Properties predicted by machine learning for known or invented materials.

| Compound | Theory | Electron barrier [eV] |
|---|---|---|
| TiAl (101) on a B-type pentoxide-structured Ta2O5 (111) substrate | ML-r2SCAN+rVV10 with HSE06 band edges | 0.6 |
| Ta (110) on a spinel-structured ZnAl2O4 (001) substrate | ML-r2SCAN+rVV10 with HSE06 band edges | 1.9 |
| Pd (111) on a rock salt-structured NaCl (110) substrate | ML-r2SCAN+rVV10 with HSE06 band edges | 3.1 |
| Pt3Sn (111) on an orthorhombic perovskite-structured LaScO3 (100) substrate | ML-r2SCAN+rVV10 with HSE06 band edges | 3.0 |
| Al (111) on a TiO2-ended cubic perovskite-structured SrTiO3 (001) substrate | ML-r2SCAN+rVV10 with HSE06 band edges | 0.1 |
| Bi (0001) on a pseudobrookite-structured Ta3N5 (011) substrate | ML-r2SCAN+rVV10 with HSE06 band edges | 0.0 |
| CuAu (101) on a Sr-ended orthorhombic perovskite-structured SrHfO3 (101) substrate | ML-r2SCAN+rVV10 with HSE06 band edges | 3.0 |
| In(101) on KCl(001) (rock salt structure) | ML-r2SCAN+rVV10 with HSE06 band edges | 2.7 |
| Fe (110) on a rutile-structured SnO2 (101) substrate | ML-r2SCAN+rVV10 with HSE06 band edges | -0.2 |
| Ga (010) on a baryte-structured BaSO4 (100) substrate | ML-r2SCAN+rVV10 with HSE06 band edges | 3.2 |
| Re (0001) on a rock salt-structured BaO (110) substrate | ML-r2SCAN+rVV10 with HSE06 band edges | 0.3 |
| Ga (010) on a calcite-structured CaCO3 (10−14) substrate | ML-r2SCAN+rVV10 with HSE06 band edges | 3.6 |
| Au(001) on SrF2(110) (fluorite structure) | ML-r2SCAN+rVV10 with HSE06 band edges | 5.0 |
| Zn(0001) on CaCO3(10−14) (calcite structure) | ML-r2SCAN+rVV10 with HSE06 band edges | 3.5 |
| Sn (100) on a monoclinic tungsten trioxide-structured WO3 (001) substrate | ML-r2SCAN+rVV10 with HSE06 band edges | 0.2 |
| TiN (001) on a X1 oxyorthosilicate-structured La2SiO5 (100) substrate | ML-r2SCAN+rVV10 with HSE06 band edges | 1.8 |